Estimated by a model fitted to DFT

| Compound | Symmetry | System | Method | Remark | Result |
|---|---|---|---|---|---|
| rutile TiO2 | - | Sc_Ti-Zr_Ti complex | surrogate HSE06 | - | binding energy for all-neutral constituents -0.04 eV |
| monoclinic HfO2 | P21/c | complex of substitutional Re on the Hf site and Nb substituting for Hf at nearest-neighbour separation | surrogate HSE06 | shallow levels aren't counted | transition level above valence band (0/-1) 4.48 eV |
| quartz-type GeO2 | - | 0 state of Cu_i | surrogate r2SCAN | - | hopping barrier for long-range diffusion 0.27 eV |
| monoclinic ZrO2 | P21/c | Sr_Zr-Mn_i complex | ML-predicted HSE06 | shallow levels aren't counted | thermodynamic charge transition level (+2/+1) from the valence band 1.74 eV |
| wurtzite AlN | P63mc | one Co atom in an interstitial position adjacent to one Zr atom in place of a host Al atom | ML-predicted HSE06 | - | binding energy of the pair in charge state +3 -1.03 eV |
| zinc-blende GaAs | - | Co_i-Fe_i complex | ML-predicted HSE06 | - | association energy for Co_i(+1) + Fe_i(+1) → Co_i–Fe_i(+2) -0.16 eV |
| monoclinic Ga2O3 | - | first-neighbour pair formed by the N_O substitutional defect and substitutional W on the Ga site | surrogate HSE06 | - | binding energy (positive if they attract) (Fermi level at mid-gap) 1.51 eV |
| garnet Y3Al5O12 | - | S_O–V_O pair [+2] | surrogate HSE06 | - | long-range migration barrier 1.8 eV |
| α-quartz SiO2 | P3221 | Sr substituting for Si next to a vacant O site | surrogate HSE06 | - | pair binding energy (Sr_Si(0) + v_O(+2) → Sr_Si–v_O(+2)) 4.19 eV |
| 4H-SiC | - | V_Si-K_i pair | surrogate HSE06 | shallow levels aren't counted | location of ε(+1/0) above the valence band edge 0.36 eV |
| GaN | P63mc | Ti interstitial in the +1 charge state, wurtzite | estimated r2SCAN | - | migration enthalpy 1.84 eV |
| zincite (ZnO) | - | Ti on Zn's site next to interstitial H | estimated HSE06 | - | binding energy (Fermi level at the valence band's top) -0.92 eV |
| fluorite CaF2 | - | extra, interstitial N atom beside In in place of one Ca atom | ML-estimated HSE06 | - | energy lowering upon pairing, In_Ca(-1) + N_i(-1) → In_Ca–N_i(-2) -0.05 eV |
| zinc-blende InP | - | carbon at an indium site next to a fluorine interstitial | surrogate HSE06 | - | binding energy (positive if they attract) (C_In(+1) + F_i(+1) → C_In–F_i(+2)) 0.51 eV |
| BN | - | Bi(i) in charge state -1, hexagonal | estimated HSE06 | - | long-range migration barrier 0.4 eV |
| theta-Al2O3 | C2/m | Be on Al's site next to interstitial H | estimated HSE06 | shallow levels aren't counted | ε(0/-2) referenced to the valence band edge 5.22 eV |